Surrogate-model predictions

crystal  method  remark  work of interfacial separation [J/m^2]
ZrSiS(001) on triclinic HfZrO4(001) [baddeleyite (001)]  estimated r2SCAN+rVV10  this method failed a lab check: work of separation  1.87
ZrSi2(010) on WC(10-11)  estimated r2SCAN+rVV10  -  4.88
Cr(110) on RuIn3(101)  estimated r2SCAN+rVV10  this method failed a lab check: work of separation  2.81
TaC(100) on Co2Si(100)  estimated r2SCAN+rVV10  -  4.41